A fitted model's guesses for known or invented materials (not simulated directly).

CaZrO3–SrTi0.75Hf0.25O3 heterointerface (substrate: SrTiO3(001)) / an ML model of a dielectric-dependent hybrid with spin–orbit coupling (remark: this method failed a lab check) / VBM of the first layer relative to the second layer: -0.42 eV
KSb0.75Ta0.25O3–KTaO3 heterointerface (substrate: KNbO3(001)) / an ML model of a dielectric-dependent hybrid with spin–orbit coupling (remark: this method failed a lab check) / VBM of the first layer relative to the second layer: -0.26 eV
NaTaO3/BaTiO3 on KTaO3(001) / an ML model of a dielectric-dependent hybrid with spin–orbit coupling (remark: this method failed a lab check) / VBM of the first layer relative to the second layer: -0.38 eV
PbSn0.25Hf0.75O3–LaIn0.5Ga0.5O3 heterointerface (substrate: La0.5Y0.5Ga0.25Sc0.75O3(001)) / an ML model of a dielectric-dependent hybrid with spin–orbit coupling (remark: this method failed a lab check) / VBM of the first layer relative to the second layer: 0.77 eV
KTaO3–BiInO3 heterointerface (substrate: NdScO3(001)) / an ML model of a dielectric-dependent hybrid with spin–orbit coupling (remark: this method failed a lab check) / VBM of the first layer relative to the second layer: -0.79 eV
PbHfO3–LaLu0.5Al0.5O3 heterointerface (substrate: KTaO3(001)) / an ML model of a dielectric-dependent hybrid with spin–orbit coupling (remark: this method failed a lab check) / VBM of the first layer relative to the second layer: 0.47 eV
Sr0.5Pb0.5TiO3/NaTaO3 on KNbO3(001) / an ML model of a dielectric-dependent hybrid with spin–orbit coupling (remark: this method failed a lab check) / VBM of the first layer relative to the second layer: 1.08 eV
β-Al0.5In0.25Ga1.25O3–β-In0.25Al0.75GaO3 heterointerface (substrate: β-Al0.25Ga1.75O3(010)) / an ML model of a dielectric-dependent hybrid with spin–orbit coupling (remark: this method failed a lab check) / VBM of the first layer relative to the second layer: 0.08 eV
β-Ga2O3–β-Ga1.5In0.5O3 heterointerface (substrate: β-Ga2O3(010)) / an ML model of a dielectric-dependent hybrid with spin–orbit coupling (remark: this method failed a lab check) / VBM of the first layer relative to the second layer: -0.05 eV
β-AlGaO3–β-In0.25Al0.75GaO3 heterointerface (substrate: β-Al0.75In0.5Ga0.75O3(010)) / an ML model of a dielectric-dependent hybrid with spin–orbit coupling (remark: this method failed a lab check) / VBM of the first layer relative to the second layer: -0.01 eV
Ba0.5Pb0.5Zr0.5Hf0.5O3–BaZrO3 heterointerface (substrate: PbHf0.25Ti0.75O3(001)) / an ML model of a dielectric-dependent hybrid with spin–orbit coupling (remark: this method failed a lab check) / VBM of the first layer relative to the second layer: 0.91 eV
La0.5Bi0.5GaO3/K0.5Na0.5SbO3 on PrScO3(001) / an ML model of a dielectric-dependent hybrid with spin–orbit coupling (remark: this method failed a lab check) / VBM of the first layer relative to the second layer: 1.01 eV
β-Al1.25In0.5Ga0.25O3–β-In0.5Al0.5GaO3 heterointerface (substrate: β-Al0.5In0.5GaO3(001)) / an ML model of a dielectric-dependent hybrid with spin–orbit coupling (remark: this method failed a lab check) / VBM of the first layer relative to the second layer: -0.35 eV
β-Al0.25In0.5Ga1.25O3–β-Al0.75In0.5Ga0.75O3 heterointerface (substrate: β-Lu2O3(001)) / an ML model of a dielectric-dependent hybrid with spin–orbit coupling (remark: this method failed a lab check) / VBM of the first layer relative to the second layer: 0.11 eV
β-In0.25Al0.75GaO3–β-In0.5Al1.5O3 heterointerface (substrate: β-Ga2O3(−201)) / an ML model of a dielectric-dependent hybrid with spin–orbit coupling (remark: this method failed a lab check) / VBM of the first layer relative to the second layer: 0.09 eV
CaHf0.25Zr0.75O3–KTaO3 heterointerface (substrate: SrTiO3(001)) / an ML model of a dielectric-dependent hybrid with spin–orbit coupling (remark: this method failed a lab check) / VBM of the first layer relative to the second layer: -0.05 eV